These calculated values have been blurred a little, so none is exact

Crystal; Symmetry; Case; Method; Remark; Result
Ge; Fd-3m; P migration by the vacancy mechanism, diamond-cubic, on Ge's site, paired with a vacancy of Ge, charge -1; approximate r2SCAN; At the lowest form or the saddle a carrier is only weakly bound, and spreads over much of the supercell; migration barrier (in all three dimensions) 1.48 eV
Sc2O3; -; S_i(-2), bixbyite; approximate r2SCAN; In r2SCAN a form with the displaced host atom further from the guest, or the host further rearranged, lies up to 1.1 eV below the lowest compact form; migration barrier (in all three dimensions) 1.98 eV
InGaAs2; -; Cu interstitial in charge state +1, ordered zinc-blende; approximate r2SCAN; The lowest form's or the saddle's largest moves, in the smaller cell and then in HSE06, add up to over 0.8 Å, so HSE06's value is less sure; hopping barrier for long-range diffusion (within the (0 0 1) plane) 0.09 eV
rutile TiO2; -; C_O bound to a nearest-neighbour O vacancy [0]; approximate r2SCAN; The test that the top is a first-order saddle didn't settle; activation energy for migration (in all three dimensions) 1.84 eV
HfO2; -; Br interstitial, q = +1, polar orthorhombic; approximate HSE06; -; migration energy (along [1 0 0]) 1.48 eV
ZnSe; F-43m; Zn-site In with an adjacent Zn vacancy [-1], zinc-blende; approximate r2SCAN; -; migration barrier (in all three dimensions) 1.46 eV
Ti; P63/mmc; Au migration by the vacancy mechanism, hcp, on Ti's site, paired with a vacancy of Ti; approximate r2SCAN; -; rate-limiting migration barrier (within the (0 0 1) plane) 0.55 eV
ZrO2; P21/c; La_i^+3, monoclinic; approximate HSE06; -; diffusion barrier (along [1 -1 0]) 1.91 eV
Si; -; 0 state of Ru atom at an interstitial site, diamond-cubic, unpaired electrons: 2; approximate r2SCAN; By the program's test, r2SCAN's top is a crossing of two electronic states, and not a smooth saddle; hopping barrier for long-range diffusion (in all three dimensions) 0.84 eV
tetragonal SrTiO3; -; Hf in interstitial configuration, q = +4; approximate r2SCAN; -; diffusion barrier (in all three dimensions) 2.82 eV
GeO2; P3121; Cl_O with a neighbouring V_O [+3], α-quartz; approximate HSE06; The guest and the vacancy have formal charges of one sign, so they may repel, and be kept together only by the definition; activation energy for migration (along [0 0 1]) 3.22 eV
TiC; Fm-3m; Zn_Ti bound to a nearest-neighbour Ti vacancy, rock-salt; approximate r2SCAN; "The search reached its limit of time before it had tried every likely hop, so a lower path is likelier than usual; The C atoms round a vacancy of Ti can bond to each other in many ways, of which a search meets only some"; migration barrier (in all three dimensions) 6.01 eV